{"compound": "Mg3HgSe4", "space_group": "Pmn21, #31", "method": "ML-r²SCAN", "hole mass [mₑ]": 1.39}
{"compound": "C16H19FeO3", "space_group": "P-1, #2", "method": "ML-r²SCAN+rVV10", "hole mass [mₑ]": 27.1}
{"compound": "Sr2Bi2O2S3", "space_group": "C2/m, #12", "method": "ML-r²SCAN", "hole mass [mₑ]": 0.54}
{"compound": "CsGe2Sb5O16", "space_group": "I4, #79", "method": "ML-r²SCAN+U", "hole mass [mₑ]": 3.9}
{"compound": "Ag2CdSiSeS3", "space_group": "Pmn21", "method": "ML-r²SCAN", "hole mass [mₑ]": 1.02}
{"compound": "H2RaSe2", "space_group": "Iba2, #45", "method": "ML-r²SCAN", "hole mass [mₑ]": 1.05}
{"compound": "NdGdPo2O7", "space_group": "I41/a, #88", "method": "ML-r²SCAN", "hole mass [mₑ]": 1.45}
{"compound": "C22H24N2O6S", "space_group": "P1, #1", "method": "ML-r²SCAN+rVV10", "hole mass [mₑ]": 13.0}
{"compound": "C6H12N2O5S", "space_group": "P-1, #2", "method": "ML-r²SCAN+rVV10", "hole mass [mₑ]": 13.6}
{"compound": "Cs2AuPO4", "space_group": "P21/m", "method": "ML-r²SCAN", "hole mass [mₑ]": 1.35}
{"compound": "Fe4As2O9", "space_group": "P321, #150", "method": "ML-r²SCAN+U", "hole mass [mₑ]": 4.3}
{"compound": "GdAl(PO4)2", "space_group": "P-1, #2", "method": "ML-r²SCAN", "hole mass [mₑ]": 5.5}
{"compound": "Mg2Zr3Ge3S7O7", "space_group": "C2/c", "method": "ML-r²SCAN", "hole mass [mₑ]": 1.84}
{"compound": "C22H28Cd3N2O14P2", "space_group": "P-1, #2", "method": "ML-r²SCAN+rVV10", "hole mass [mₑ]": 11.2}
{"compound": "Ba2BN2F", "space_group": "Pnma", "method": "ML-r²SCAN", "hole mass [mₑ]": 1.95}
{"compound": "NaTl3Nb4O9(VO4)2", "space_group": "Ama2, #40", "method": "ML-r²SCAN", "hole mass [mₑ]": 3.07}
{"compound": "Ac3Sc9Zn4P12O52", "space_group": "R3m", "method": "ML-r²SCAN+U", "hole mass [mₑ]": 8.5}
{"compound": "SrCuScTeS2", "space_group": "Cmcm, #63", "method": "ML-HSE06 with spin-orbit coupling where it matters, averaged at 300 K, over all directions", "average hole effective mass (HSE06) [mₑ]": 0.41}
{"compound": "sodium niobium oxide", "space_group": "Cmc21, #36", "method": "ML-r²SCAN", "hole mass [mₑ]": 2.98}
{"compound": "MnGaAlSe4", "space_group": "P21/c", "method": "ML-r²SCAN+rVV10", "hole mass [mₑ]": 2.17}
{"compound": "LiLa2IrO6", "space_group": "Aem2, #39", "method": "ML-r²SCAN", "hole mass [mₑ]": 8.4}
{"compound": "C11H14BrKN4S2Pt", "space_group": "C2/m, #12", "method": "ML-r²SCAN+rVV10", "hole mass [mₑ]": 7.4}
{"compound": "ZnH22C22I2N4", "space_group": "P-1, #2", "method": "ML-r²SCAN+rVV10", "hole mass [mₑ]": 5.5}
{"compound": "Li2Ga2TiGeO8", "space_group": "P2221", "method": "ML-r²SCAN", "hole mass [mₑ]": 5.1}
{"compound": "PuTl2Cl6", "space_group": "P-31m, #162", "method": "ML-r²SCAN+rVV10", "hole mass [mₑ]": 1.68}
{"compound": "CaAtI", "space_group": "C2/m", "method": "ML-r²SCAN+rVV10", "hole mass [mₑ]": 1.08}
{"compound": "Ca2ZrS4", "space_group": "Pbam, #55", "method": "ML-r²SCAN", "hole mass [mₑ]": 0.85}
{"compound": "Hf2Mg5Zr3Mn5S20", "space_group": "P21/m, #11", "method": "ML-r²SCAN", "hole mass [mₑ]": 3.3}
{"compound": "Ge4Te3Se4", "space_group": "P-1, #2", "method": "ML-r²SCAN+rVV10", "hole mass [mₑ]": 1.11}
{"compound": "Pb2MnTeO6", "space_group": "I4/m, #87", "method": "ML-r²SCAN+U", "hole mass [mₑ]": 2.28}
{"compound": "AgBe4VO7", "space_group": "P63mc, #186", "method": "ML-r²SCAN", "hole mass [mₑ]": 4.2}
{"compound": "LaYNBr3", "space_group": "C2/m, #12", "method": "ML-r²SCAN+rVV10", "hole mass [mₑ]": 2.90}